A fitted model's guesses for real and hypothetical materials (not simulated directly)

We ran ML-r²SCAN on trigonal LaNbO₆Pt (space group P312, no. 149) (at T = 300 K) and found that its isotopically pure lattice thermal conductivity is 4.0 W/(m K).
We ran ML-r²SCAN on monoclinic Gd₂O₆Te (space group P2/c, no. 13) (at T = 300 K) and found that its isotopically pure lattice thermal conductivity is 5.3 W/(m K).
We ran ML-r2SCAN+rVV10 on monoclinic As₆Ba₃Mg₂P₄Sn₅ (space group C2/c, no. 15) (temperature: 300) and found that its mean lattice thermal conductivity with one isotope of each element at 300 K by the Boltzmann equation in r2SCAN is 0.94 W/(m K).
When tetragonal Ag₂GeHgSe₄ (space group I4̄, no. 82) is calculated with ML-r²SCAN, the mean lattice thermal conductivity with one isotope of each element at 300 K by the Boltzmann equation in r2SCAN is 0.284 W/(m K).
When monoclinic KNbO₂(TeO₄)·H₂O (space group P2₁/c, no. 14) is calculated with ML-r²SCAN, the mean lattice thermal conductivity with one isotope of each element at 300 K by the Boltzmann equation in r2SCAN is 1.59 W/(m K).
We ran ML-r²SCAN on orthorhombic ClHo₃O₈Se₂ (space group Pnma, no. 62) (at T = 300 K) and found that its isotopically pure lattice thermal conductivity is 1.80 W/(m K).
When triclinic Li₃Mg₂S₈ (space group P1̄, no. 2) (at T = 300 K) is calculated with ML-r2SCAN+U, the isotopically pure lattice thermal conductivity is 1.95 W/(m K).
When orthorhombic Ba₂O₅W (space group Pca2₁, no. 29) (temperature: 300) is calculated with ML-r²SCAN, the mean lattice thermal conductivity with one isotope of each element at 300 K by the Boltzmann equation in r2SCAN is 1.42 W/(m K).
We ran ML-r2SCAN+U on monoclinic AlBe₄CoCu₂O₈ (space group C2/c, no. 15) (at T = 300 K) and found that its isotopically pure lattice thermal conductivity is 56 W/(m K).
When TiSn9O20 (space group C2/m) is calculated with ML-r²SCAN, the mean lattice thermal conductivity with one isotope of each element at 300 K by the Boltzmann equation in r2SCAN is 26.5 W/(m K).
We ran ML-r²SCAN on tetragonal AgBaGeLiS₄ (space group I4̄, no. 82) and found that its mean lattice thermal conductivity with one isotope of each element at 300 K by the Boltzmann equation in r2SCAN is 1.36 W/(m K).
When monoclinic Bi₆O₁₂Po (space group Cm, no. 8) (temperature: 300) is calculated with ML-r²SCAN, the mean lattice thermal conductivity with one isotope of each element at 300 K by the Boltzmann equation in r2SCAN is 1.21 W/(m K).